Crystal  Symmetry  Theory  Estimated band gap [eV]
Sc₃SbTe₂  No. 63  ML-r²SCAN+rVV10  0.00